Surrogate-model predictions

Q: What does ML-estimated r2SCAN+rVV10 give for TiGa$_3$(001) deposited on Fe$_2$B(001)?
A: The ideal work of separation is 4.38 J/m2.

Q: What does ML-estimated r2SCAN+rVV10 give for the monoclinic tungsten trioxide-structured WO$_3$($\bar{1}$01)/CuZn(110) interface (remark: this method failed a lab check: a work of adhesion's change between two substrates)?
A: The ideal work of separation is 0.83 J/m2.